crystal  symmetry  system  functional  result
cubic KMgF<sub>3</sub>(110)/trigonal SrMg<sub>2</sub>As<sub>2</sub>(0001)  -  -  ML-r²SCAN+rVV10 with HSE06 band edges  conduction-band offset (KMgF<sub>3</sub> minus SrMg<sub>2</sub>As<sub>2</sub>) 1.1 eV
Ga4O3(AsO4)2  P-1  at 300 K  ML-r²SCAN+U  median phonon MFP for thermal transport 21 nm
Sr<sub>2</sub>Cr<sub>6</sub>Ga<sub>2</sub>Pt<sub>2</sub>Rh<sub>3</sub>  P3m1  -  ML-r²SCAN  V/N 18 Å^3/atom
Ba<sub>2</sub>SrSbAs  Cmc2<sub>1</sub>  -  ML-r²SCAN+rVV10 and r²SCAN  hole polaron binding energy 25 meV